| Compound | Space group | Functional | K0 [GPa] |
|---|---|---|---|
| Ba2Rh3AuGa4 | P-4m2 | ML-DFT-r2SCAN | 84 |
| MgTa2Be7CN6 | C2 | ML-r2SCAN+rVV10 | 243 |